Surrogate-model predictions for known or invented materials.

Within ML-r2SCAN meta-GGA, crystalline VWN2 on amorphous Al2O3 (remark: a learned potential made the glass; this method failed a lab check) is found to have an effective work function of 3.79 eV.
Sr2PdO4 [C2/c] was studied in ML-r2SCAN meta-GGA (remark: without LO-TO splitting), where its maximum zone-center phonon frequency (no LO-TO splitting) equals 594 cm^-1.
Within ML-r2SCAN+U, monoclinic Ag4VPd3O8 [C2/m, monoclinic] is found to have a ΔHf of -0.85 eV atom⁻¹.
Within ML-r2SCAN meta-GGA, the (110) surface of cubic V7Co [Im-3m, cubic] is found to have a surface energy σ of 2.69 J m-2.